Estimates for ideal, clean interfaces

At the ML-estimated r²SCAN+rVV10 level, Fm-3m Al(111) on Fddd TiSi2(001) shows an ideal work of separation (W_sep) of 2.75 J m⁻².